Neural-network predictions for real and hypothetical materials (not calculations).

[ML-r²SCAN] Cr12FeZn (Pmma): bulk modulus = 111 GPa
[ML-r²SCAN] MnSi on diamond(110): interface energy = 4.50 J/m²
[ML-r2SCAN on a learned potential's paths] Ga1 O4 Ta1 (C2/m, #12), oxygen vacancy (V_O) diffusion, ion charge: -2, path: the easiest: migration barrier = 0.81 eV
[ML-HSE] Al24 Ga7 N32 W1 (P1, #1): estimated band gap = 1.60 eV
[ML-r2SCAN+rVV10 with HSE06 band edges] ZrS3 monolayer on a Co(10-10) electrode (remark: this method failed a lab check): electron barrier = 0.22 eV
[ML-r2SCAN+rVV10] Ti2AlC(0001) [P63/mmc]/ZnGeP2(101) [I-42d] (remark: this method failed a lab check): work of separation = 3.27 J/m²
[ML-r²SCAN] Fe2As on a Cd2SeTe(001) substrate: interface energy = 1.38 J/m²
[ML-r2SCAN+U+rVV10] Ge2 O1 Si6 Y1 (R-3m, #166), (0001) slab: ionization energy = 3.05 eV
[ML-r2SCAN+rVV10] Ga4 Sb2 Sn1 Te1 (I-42m, #121), neutral gallium vacancy (V_Ga), gallium-rich environment: formation energy = 1.70 eV
[ML-r2SCAN+rVV10] amorphous Si86C6H8 at 2.501 g/cm³ (remark: a learned potential made the glass): Young's modulus = 127 GPa
[ML-GGA-PBEsol] C1 Ga3 S2 (Immm, #71): phonon-limited resistivity at 300 K = 28.5 μΩ cm
[ML-r2SCAN+rVV10] Na2ThBr8 (C2/m): estimated band gap = 2.42 eV